A fitted model's guesses for real and hypothetical materials (not simulated directly)

We ran ML-r2SCANh on CsInSiO4 (C222_1) and found that its formation energy from the elements is -2.37 eV/atom.